Surrogate-model predictions

{"formula": "WC(10-10) (P-6m2) grown on MgGeO3(110) (C2/c)", "xc": "ML-r2SCAN+rVV10", "remark": "this method failed a lab check: work of separation", "work of separation [J/m^2]": 0.82}